Properties predicted by machine learning for real and hypothetical materials

ML-DFT (PBEsol) gives hexagonal SrZnGe (P6₃/mmc, no. 194) a shear modulus of elasticity of 39.7 GPa.
ML-DFT (r2SCAN) gives orthorhombic SrFe₃Co₈Rh₄ (Cmm2, no. 35) a shear modulus of elasticity of 58 GPa.
ML-r2SCAN+rVV10 predicts that tetragonal MgNbF₆ (P4₂/mcm, no. 132) has a shear modulus of elasticity of 34.4 GPa.
ML-r2SCAN+rVV10 gives tetragonal CuHg₂AlTe₄ (I-42m, no. 121) a shear modulus of elasticity of 18.4 GPa.
ML-r2SCAN+rVV10 gives cubic SrCaAuSb (F-43m, no. 216) a shear modulus of elasticity of 24.7 GPa.
ML-r2SCAN+U gives Zn2CrSbO6 (R-3) a shear modulus of elasticity of 93 GPa.
ML-DFT (r2SCAN) gives cubic InRh₂S₄ (Fd-3m, no. 227) a shear modulus of elasticity of 25.3 GPa.
ML-DFT (r2SCAN) gives rhombohedral Sr₁₀Zn₃Cu₄Au₈ (R-3m, no. 166) a shear modulus of elasticity of 16.8 GPa.
ML-DFT (r2SCAN) predicts that rhombohedral Zn₄In₃ (R-3, no. 148) has a shear modulus of elasticity of 11.8 GPa.
ML-DFT (r2SCAN) gives monoclinic Mg₃BeZn₇Te₁₁ (P2₁, no. 4) a shear modulus of elasticity of 21.4 GPa.
ML-r2SCAN+rVV10 predicts that monoclinic SrAsSe₂S₂ (C2/m, no. 12) has a shear modulus of elasticity of 9.9 GPa.
ML-DFT (r2SCAN) gives orthorhombic Sc₃Co₃RuPd₂In₃ (Imm2, no. 44) a shear modulus of elasticity of 59 GPa.
ML-DFT (r2SCAN) gives tetragonal Ru₂Ga₃ (I4/mmm, no. 139) a shear modulus of elasticity of 89 GPa.
ML-DFT (r2SCAN) predicts that TaMn7CrIr7 (Fm-3m) has a shear modulus of elasticity of 111 GPa.
ML-r2SCAN+rVV10 gives trigonal Cu₃AlP₂ (P3m1, no. 156) a shear modulus of elasticity of 37.9 GPa.
ML-r2SCAN+rVV10 gives Cs2LaH4 (P42/mnm) a shear modulus of elasticity of 9.4 GPa.
ML-r2SCAN+rVV10 gives orthorhombic CsCd₂F₅·2H₂O (Immm, no. 71) a shear modulus of elasticity of 20.2 GPa.
ML-DFT (r2SCAN) gives tetragonal LaIrAsO (P4/nmm, no. 129) a shear modulus of elasticity of 55 GPa.
ML-DFT (r2SCAN) gives triclinic Tl₃PbSe₁₂ (P1, no. 1) a shear modulus of elasticity of 6.0 GPa.
ML-DFT (r2SCAN) gives HfCo6B2Te2 (R-3m) a shear modulus of elasticity of 46.0 GPa.
ML-r2SCAN+rVV10 gives orthorhombic Ba₄Ge₃Se₃S₂O₂ (Pmmn, no. 59) a shear modulus of elasticity of 23.8 GPa.
ML-DFT (r2SCAN) predicts that rhombohedral La₂Sc₃Pd₂Si₃O₅ (R-3m, no. 166) has a shear modulus of elasticity of 63 GPa.
ML-DFT (r2SCAN) gives hexagonal Ca₃Mg₅Ag (P-62m, no. 189) a shear modulus of elasticity of 13.7 GPa.
ML-r2SCAN+rVV10 predicts that monoclinic ZrAu₂AsP (Pm, no. 6) has a shear modulus of elasticity of 38.5 GPa.